README: all listed values are machine-learned estimates of what the stated method would give and should not be cited as calculations or measurements. Some random noise has been added.

Next is Ir(001) on CaF$_2$(111) with 4.9 atoms/nm² of Mg trapped beneath the film (remark: not checked against measurements), where ML-DFT-r2SCAN puts the interfacial work of separation at 0.8 J/m^2.
The entry for a substitutional zinc atom next to zirconium in an interstitial position in cubic diamond (carbon) records the ML-DFT-HSE06 binding energy for neutral pair from neutral constituents (> 0 is attractive) as 6.85 eV.
Next is a complex of a vacant silicon site and a tungsten-for-germanium substitution in zinc-blende Si0.5Ge0.5 (ordered alloy), where ML-DFT-HSE06 puts the complex binding energy (neutral pair from neutral constituents, energy cost of separating the pair) at 2.0 eV.
Method: ML-DFT-HSE06; property: binding energy (positive means attraction) for neutral defects; structure: the (Cl_P–Si_P) defect complex in 3C-GaP; value: 2.10 eV.
The ML-DFT-r2SCAN value of the relaxed separation work for the Pb(111)/Ti-terminated Ti$_2$AlC(0001) boundary decorated with 0.57 ML of O (remark: not checked against measurements) is about 1.0 J/m^2.
If ML-r2SCAN+rVV10 is used for the Ca(001)/ScB$_2$(10$\bar{1}$1) boundary decorated with O at 11.9 atoms per nm² (remark: this method has passed no lab check, and failed one on pairs that react), the resulting work of separation (relaxed separated slabs minus the joined interface, per unit area, with the impurity on its preferred side) is 0.75 J/m^2.
With the ML-DFT-HSE06 functional, the binding energy of the complex (neutral defects, energy cost of separating the pair) for a B interstitial defect complexed with a Zn interstitial defect (B_{i}–Zn_{i}) in cubic O3Y2 (No. 206) works out to 1.3 eV.
With the ML-DFT-HSE06 functional, the binding energy (positive if they attract) (between neutral defects) for a complex of the N interstitial and the Sc interstitial (N_i–Sc_i) in zinc-blende BAs works out to about 2.73 eV.
Method: ML-DFT-HSE06; property: E_bind for neutral pair from neutral constituents (positive means attraction); structure: the Ru(Zn)-V(Zn) complex in cubic ZnTe; value: about 2.11 eV.
If ML-DFT-HSE06 is used for a complex of one vacancy and two Al and two As on adjoining lattice sites in diamond-cubic Ge (Fd-3m, no. 227) (remark: all defects neutral), the resulting total cluster binding energy is about 3.72 eV.
At the ML-DFT-HSE06 level, the binding energy (positive if they attract) (between neutral defects) for the Sn_Zn–Fᵢ pair in cubic ZnSe is about 3.2 eV.
The segregation energy (best interface site versus semiconductor bulk, negative values favour pile-up) obtained with ML-DFT-r2SCAN for S substituting for Si sitting between the BaGe$_6$ film and the Si(110) surface (remark: an idealized interface) is about -1.8 eV.
The value we adopt for the ML-DFT-r2SCAN segregation energy (dopant energy at the best interface site minus that inside the semiconductor) of the PdCoO$_2$/Si(111) interface with Zn at an interstitial site (remark: an idealized interface) is about -2.3 eV.
The ML-DFT-r2SCAN data give the segregation energy (minimum dopant energy over interface sites minus its energy within the semiconductor) for one Ga atom in place of a host Si atom at the boundary between Si(100) and a film of LaGa$_2$ (relaxed from COD 8101139) (remark: an idealized interface) as -1.1 eV.
Property: separation energy per unit area (after relaxation, impurity kept on the side that minimizes the energy); system: the TiN(001)/Y$_2$O$_3$(110) stack with S at a dose of 7.6e14 cm^-2 between the layers (remark: this method failed a lab check: a work of adhesion's change between two substrates); ML-r2SCAN+rVV10 value: about 0.9 J/m^2.
For Bi_O–O_i in theta-Al2O3, the binding energy (positive if they attract) (between neutral defects) at the ML-DFT-HSE06 level of theory is 2.0 eV.
For the V(Ge)-Nb(i) associate in zinc-blende Si0.5Ge0.5 (ordered mixed crystal), the binding energy (positive if they attract) (between neutral defects) at the ML-DFT-HSE06 level of theory is 2.49 eV.
